Estimates for ideal, clean interfaces

According to ML-r2SCAN+rVV10, a hexagonal Cd (10-10)/hexagonal NbSe2 (0001) stack has an interface separation energy of 0.85 J m-2.

At the ML-r2SCAN+rVV10 level, Fm-3m LaH2(110) on P63/mmc K3P(10-10) (remark: this method failed a lab check: work of separation) shows an interface separation energy of 0.55 J m-2.

At the ML-r2SCAN+rVV10 level, a cubic TaIr3 (100)/cubic InAs (100) stack (remark: this method failed a lab check: work of separation) shows an interface separation energy of 3.32 J m-2.

According to ML-r2SCAN+rVV10, a hexagonal AlB2 (10-12)/orthorhombic Ir3Si4 (100) stack has an interface separation energy of 2.3 J m-2.

At the ML-r2SCAN+rVV10 level, an orthorhombic YGe (010)/monoclinic Cu6Sn5 (110) stack shows an interface separation energy of 2.11 J m-2.

According to ML-r2SCAN+rVV10, P-3m1 MgBr2(0001) on Fddd RuAl2(111) has an interface separation energy of 0.24 J m-2.

According to ML-r2SCAN+rVV10, a tetragonal CoSn2 (100)/β-Co (111) stack has an interface separation energy of 2.25 J m-2.

According to ML-r2SCAN+rVV10, I4/mcm Nb5Ge3(101) on I-4 Ti3Ge(101) has an interface separation energy of 4.17 J m-2.

At the ML-r2SCAN+rVV10 level, the Nb2C (0001)–TiN (001) interface (remark: this method has passed no lab check, and failed one on pairs that react) shows a work of interfacial separation per unit area of 3.04 J m-2.

At the ML-r2SCAN+rVV10 level, P-6m2 MoC(11-20) on C2/m TaTe2(20-1) shows an interface separation energy of 1.17 J m-2.

According to ML-r2SCAN+rVV10, a cubic TiIr3 (111)/tetragonal PaAs2 (001) stack has an interface separation energy of 3.29 J m-2.

At the ML-r2SCAN+rVV10 level, a β-Mn-type Mo3Al2C (100)/tetragonal AgYTe2 (100) stack (remark: this method failed a lab check: work of separation) shows an interface separation energy of 1.8 J m-2.

At the ML-r2SCAN+rVV10 level, a full-Heusler Co2FeAl (100)/Cu3Au-type HfIr3 (100) stack shows an interface separation energy of 6.38 J m-2.

According to ML-r2SCAN+rVV10, Pm-3m NbIr3(110) on Pnma MoO3(100) (remark: this method failed a lab check: work of separation) has an interface separation energy of 2.16 J m-2.

According to ML-r2SCAN+rVV10, an orthorhombic RuB2 (001)/hexagonal Pm (0001) stack has an interface separation energy of 3.54 J m-2.

According to ML-r2SCAN+rVV10, a delafossite PtCoO2 (11-20)/cubic ZrRu (100) stack has an interface separation energy of 4.73 J m-2.

At the ML-r2SCAN+rVV10 level, the KTaO3 (110)–CuAu (101) interface (remark: this method failed a lab check: a work of adhesion's change between two substrates) shows a work of interfacial separation per unit area of 0.72 J m-2.

According to ML-r2SCAN+rVV10, Fd-3m LaRh2(111) on Pnma Fe3C(110) has an interface separation energy of 2.68 J m-2.

At the ML-r2SCAN+rVV10 level, a cubic La (100)/trigonal Ta2C (0001) stack shows an interface separation energy of 2.89 J m-2.

At the ML-r2SCAN+rVV10 level, Pm-3m Ti3AlC(111) on Fm-3m SrS(100) (remark: this method failed a lab check: work of separation) shows an interface separation energy of 1.05 J m-2.

According to ML-r2SCAN+rVV10, a tetragonal PdHg (101)/monoclinic SrAl4O7 (100) stack (remark: this method failed a lab check: work of separation) has an interface separation energy of 0.57 J m-2.

According to ML-r2SCAN+rVV10, Fm-3m NdS(100) on P213 CoSi(100) has an interface separation energy of 2.01 J m-2.

At the ML-r2SCAN+rVV10 level, P4/mbm Nb3Si2(111) on P63/mmc Ti(10-10) shows an interface separation energy of 4.68 J m-2.

According to ML-r2SCAN+rVV10, a B32 LiGa (111)/hexagonal Dy (0001) stack has an interface separation energy of 1.68 J m-2.